P63/mmc MgMoN2(0001) on Pm-3m Ti3AlC(100) / ML-r²SCAN+rVV10 (remark: this method failed a lab check) / interfacial work of separation: 2.82 J/m^2